Approximate values from a learned model for real and hypothetical materials

NbHf<sub>2</sub>Si<sub>2</sub> (P4/mbm, #127) was studied in ML-DFT (r2SCAN), where its shear sound velocity equals 3.5 km s⁻¹.
Within ML-DFT (r2SCAN), Li2Sc4Ti2Si9Bi (Fmmm) is found to have a DOS at E<sub>F</sub> of 0.31 per eV per atom.
Within ML-r2SCAN+rVV10 shifted to the HSE06 gap, ThSrSb<sub>2</sub> (R-3m, #166) is found to have a predicted onset energy in excess of the band gap E<sub>g</sub> of 0.53 eV.
HfInPdO<sub>3</sub> (P-1, #2) was studied in ML-DFT (r2SCAN), where its N(E<sub>F</sub>) including spin-orbit coupling equals 0.10 per eV per atom.
a film of molybdenum(110) on nickel germanide (210) was studied in ML-r2SCAN+rVV10 (remark: this method failed a lab check), where its contact angle equals 88 °.
Within ML-r2SCAN+U, AuZnAgF<sub>6</sub> (P-31c, #163) is found to have a lattice vibrational free energy at 200 K of 18 meV atom⁻¹.
Within ML-r2SCAN shifted to the HSE06 gap, Ba<sub>3</sub>LiSbS<sub>6</sub> (R-3c, #167) is found to have a predicted onset energy in excess of the band gap E<sub>g</sub> of 0.29 eV.
Within ML-DFT (r2SCAN), GaIr<sub>4</sub>Mn<sub>3</sub> (Pmmm, #47) is found to have an ε″ (interband, 1.5 eV) of 31.
Within ML-hybrid DFT (HSE06), CaZn(SO4)2 (R-3) is found to have a RI of 1.67.
Within ML-r2SCAN+rVV10, trititanium aluminide (0001) (P6<sub>3</sub>/mmc) on PaIr<sub>3</sub>(111) (Pm-3m) is found to have a shortest film–substrate distance of 2.5 angstrom.
Within ML-DFT (r2SCAN), Ga<sub>4</sub>Au<sub>3</sub>WSr<sub>2</sub> (P-4m2, #115) is found to have a ħω_p (intraband, unscreened) of 3.8 eV.
The (001) surface of KTmHgTe3 (Cmcm) (from the bulk band edges) was studied in ML-hybrid DFT (HSE06) (remark: 4f levels left out), where its conduction band minimum below the vacuum level equals 3.4 eV.